# Output of a DFT surrogate for materials that may not exist

We ran ML-r2SCAN on ZnAl3Mg4Na3Se11 (space group P-1, No. 2) and found that its electron band mass is 0.257 m0.

When Ba2Ag(PO4)2 (space group C2/m) is calculated with ML-r2SCAN, the electron band mass is 3.7 m0.

When UNa5S5 (space group I-4m2, No. 119) is calculated with ML-r2SCAN, the electron band mass is 9.4 m0.

We ran ML-r2SCAN on BaSb2Ac2O9 (space group Cmc2_1, No. 36) and found that its electron band mass is 0.43 m0.

We ran ML-r2SCAN+rVV10 on HgCd3TlCa2Cl13 (space group C2/c, No. 15) and found that its electron band mass is 1.58 m0.

When InCrAl3Na2K3Se10 (space group P2_1/c, No. 14) is calculated with ML-r2SCAN, the electron band mass is 8.6 m0.

We ran ML-r2SCAN on GeW2S6 (space group C2, No. 5) and found that its electron band mass is 0.74 m0.

We ran ML-r2SCAN+rVV10 on NbBAsRhF16 (space group P-1) and found that its electron band mass is 19.7 m0.

We ran ML-r2SCAN+U on WCoMg2O6 (space group P2_1/c, No. 14) and found that its electron band mass is 3.4 m0.

When Sr2BaSbP (space group P4mm, No. 99) is calculated with ML-r2SCAN+rVV10, the electron band mass is 0.36 m0.

We ran ML-r2SCAN+rVV10 on C7H12N4O5 (space group P2_1, No. 4) and found that its electron band mass is 11.2 m0.

When TlCoO4H2 (space group Pc, No. 7) is calculated with ML-r2SCAN+rVV10, without spin-orbit coupling, over all directions, the electron band mass is 0.49 m0.